According to ML-HSE06 + SOC, Hg0.5625Cd0.4375Se/AlSb on GaSb(001) (remark: this method failed a lab check) has a hole barrier from the first layer into the second of -0.64 eV.
At the ML-HSE06 + SOC level, In₀.₉₃₇₅Ga₀.₀₆₂₅As₀.₆₂₅P₀.₃₇₅/GaP₁₋ₓSbₓ (x = 0.75), strained to InP (110) (remark: this method failed a lab check) shows a hole barrier from the first layer into the second of -0.58 eV.
According to ML-HSE06 + SOC, In₀.₄₃₇₅Ga₀.₅₆₂₅As₀.₆₈₇₅P₀.₃₁₂₅/Zn₀.₅Mg₀.₅S₀.₈₇₅Se₀.₁₂₅, strained to InP (001) (remark: this method failed a lab check) has a hole barrier from the first layer into the second of 1.47 eV.
According to ML-HSE06 + SOC, In0.75Ga0.25As/In0.125Al0.875As0.375Sb0.625 on GaSb(001) (remark: this method failed a lab check) has a hole barrier from the first layer into the second of -0.01 eV.
According to ML-HSE06 + SOC, InAs/In0.4375Al0.3125Ga0.25As on InAs(001) (remark: this method failed a lab check) has a hole barrier from the first layer into the second of -0.02 eV.
At the ML-HSE06 + SOC level, In₀.₅₆₂₅Ga₀.₄₃₇₅As₀.₁₈₇₅Sb₀.₈₁₂₅/InₓGa₁₋ₓP (x = 0.375), strained to InP (001) (remark: this method failed a lab check) shows a hole barrier from the first layer into the second of 1.07 eV.
According to ML-HSE06 + SOC, Si₁₋ₓGeₓ (x = 0.21875)/Si₁₋ₓSnₓ (x = 0.125), strained to Si₀.₂₁₈₇₅Ge₀.₇₈₁₂₅ (110) (remark: this method failed a lab check) has a hole barrier from the first layer into the second of -0.07 eV.
At the ML-HSE06 + SOC level, Si₀.₈₇₅Ge₀.₀₆₂₅Sn₀.₀₆₂₅/AlP₁₋ₓSbₓ (x = 0.125), strained to AlAs₀.₅P₀.₅ (110) (remark: this method failed a lab check) shows a hole barrier from the first layer into the second of 0.61 eV.
At the ML-HSE06 + SOC level, Si₀.₇₅Ge₀.₁₂₅Sn₀.₁₂₅/Si₁₋ₓGeₓ (x = 0.59375), strained to GaAs (001) (remark: this method failed a lab check) shows a hole barrier from the first layer into the second of -0.11 eV.
At the ML-HSE06 + SOC level, In0.25Ga0.75P/AlAs on GaAs(001) (remark: this method failed a lab check) shows a hole barrier from the first layer into the second of 0.18 eV.
According to ML-HSE06 + SOC, In₀.₁₈₇₅Ga₀.₈₁₂₅As₀.₅₆₂₅P₀.₄₃₇₅/InₓAl₁₋ₓAs (x = 0.25), strained to GaAs₀.₈₁₂₅Sb₀.₁₈₇₅ (001) (remark: this method failed a lab check) has a hole barrier from the first layer into the second of 0.27 eV.
At the ML-HSE06 + SOC level, GaAs₁₋ₓSbₓ (x = 0.9375)/InP, strained to GaAs (001) (remark: this method failed a lab check) shows a hole barrier from the first layer into the second of 1.35 eV.
According to ML-HSE06 + SOC, AlAs0.6875P0.3125/Cd0.125Mg0.875Te on Ge(110) (remark: this method failed a lab check) has a hole barrier from the first layer into the second of -0.37 eV.
According to ML-HSE06 + SOC, InₓGa₁₋ₓSb (x = 0.25)/Al₀.₂₅Ga₀.₇₅As₀.₁₂₅Sb₀.₈₇₅, strained to InP (001) (remark: this method failed a lab check) has a hole barrier from the first layer into the second of 0.31 eV.
At the ML-HSE06 + SOC level, ZnO/InₓGa₁₋ₓN (x = 0.1875), strained to GaN (101̄0) (remark: this method failed a lab check) shows a hole barrier from the first layer into the second of -0.12 eV.
According to ML-HSE06 + SOC, Zn0.0625Cd0.9375Te/Hg0.5Mg0.5Te on CdTe(001) (remark: this method failed a lab check) has a hole barrier from the first layer into the second of 0.06 eV.
At the ML-HSE06 + SOC level, AlₓGa₁₋ₓSb (x = 0.125)/GaSb, strained to AlAs (001) (remark: this method failed a lab check) shows a hole barrier from the first layer into the second of -0.05 eV.
At the ML-HSE06 + SOC level, In0.5Ga0.5As0.9375Sb0.0625/In0.0625Al0.8125Ga0.125As0.625Sb0.375 on InP(001) (remark: this method failed a lab check) shows a hole barrier from the first layer into the second of 0.10 eV.
According to ML-HSE06 + SOC, InₓAl₁₋ₓN (x = 0.1875)/AlₓGa₁₋ₓN (x = 0.6875), strained to GaN (0001) (remark: this method failed a lab check) has a hole barrier from the first layer into the second of 0.08 eV.
According to ML-HSE06 + SOC, Al₀.₆₈₇₅Ga₀.₃₁₂₅P₀.₃₇₅Sb₀.₆₂₅/MgS₁₋ₓSeₓ (x = 0.8125), strained to GaSb (001) (remark: this method failed a lab check) has a hole barrier from the first layer into the second of 2.04 eV.
According to ML-HSE06 + SOC, GaAs/In₀.₁₈₇₅Ga₀.₈₁₂₅As₀.₉₃₇₅P₀.₀₆₂₅, strained to GaAs (001) (remark: this method failed a lab check) has a hole barrier from the first layer into the second of -0.05 eV.
According to ML-HSE06 + SOC, ZnSe₁₋ₓTeₓ (x = 0.3125)/ZnₓMg₁₋ₓSe (x = 0.5625), strained to InP (001) (remark: this method failed a lab check) has a hole barrier from the first layer into the second of 0.79 eV.
At the ML-HSE06 + SOC level, HgₓZn₁₋ₓSe (x = 0.1875)/InₓGa₁₋ₓP (x = 0.1875), strained to InP (001) (remark: this method failed a lab check) shows a hole barrier from the first layer into the second of -0.42 eV.
At the ML-HSE06 + SOC level, Zn₀.₅Cd₀.₅Se₀.₅Te₀.₅/InP₁₋ₓSbₓ (x = 0.5), strained to GaSb (001) (remark: this method failed a lab check) shows a hole barrier from the first layer into the second of -0.64 eV.